Formula & Space group & Theory & Result \\
\hline
C$_8$H$_8$Ag$_2$CoN$_6$O$_{11}$ & P$\bar{1}$ & ML-r2SCAN & predicted rate of change of the minimum vertical gap with the natural logarithm of volume 0.62 eV \\
La2ScGaS6 & P21/c & ML-r2SCAN & phonon free energy at 100 K 31.6 meV atom⁻¹ \\